Calculated results with some random noise added

approximate HSE06 gives the Lu_Hf-S_O associate in m-HfO2 (remark: a level of Lu_Hf–S_O may be missing) a binding energy (positive if they attract) (between neutral defects) of 1.41 eV. approximate HSE06 predicts that the Mg_Zr-F_i associate in m-O2Zr (remark: Mg_Zr–F_i(-1) can rearrange into a lower defect; Mg_Zr–F_i can rearrange into a lower defect; F_i can rearrange into a lower defect) has a binding energy (positive if they attract) (Mg_Zr(0) + F_i(-1) → Mg_Zr–F_i(-1)) of 1.82 eV. approximate HSE06 gives the V_Al-H_i associate in theta-Al2O3 a transition level above valence band (0/-1) of 0.94 eV. approximate HSE06 gives the F_O-Ti_Hf associate in monoclinic HfO4Zr (Pc, No. 7) (long-range-ordered alloy) a binding energy (positive if they attract) (between neutral defects) of 1.95 eV. approximate HSE06 predicts that the C_O-Ge_Ga associate in beta-Ga2O3 (remark: C_O–Ge_Ga(+5) may not be converged; the host may rearrange around C_O–Ge_Ga(+5)) has a transition level above valence band (+5/+1) of 1.5 eV. approximate HSE06 predicts that V_Si-mediated Bi_Si diffusion in diamond-cubic Si (q = -1, unpaired electrons: 2) (remark: If the spin changes on the way, to 0 unpaired electrons, the barrier in r2SCAN could be as low as 1.65 eV; If the spin changes on the way, to 0 unpaired electrons, the barrier in HSE06 could be as low as 1.52 eV) has a migration barrier (in all three dimensions) of 2.01 eV. approximate HSE06 gives a vanadium dopant on a silicon site complexed with an interstitial fluorine atom in 4H-CSi a transition level below conduction band (+1/0) of 2.1 eV. approximate HSE06 gives the F_O-P_Si associate in zircon-type O4SiZr a binding energy (positive if they attract) (Fermi level at the valence band's top) of -1.57 eV.